Surrogate-model predictions

a bcc W(110)/cubic ZrO₂(111) junction was studied in ML-r²SCAN+rVV10 (remark: this method failed a lab check: work of separation), where its work of separation equals 1.8 J m-2.